Estimated by a model fitted to DFT

surrogate r2SCAN+rVV10 predicts that R-3m CsICl2(10-11) on P4/nmm TmOI(001) has a work of separation (WoS) of 0.15 J/m^2. surrogate r2SCAN+rVV10 gives Pnma CsPbBr3(010) on P63/mmc LaSeF(10-10) a work of separation (WoS) of 0.47 J/m^2.